A fitted model's guesses for real and hypothetical materials

ML-DFT-r2SCAN run on Th3In2C (Cmmm) finished: shear modulus = 38 GPa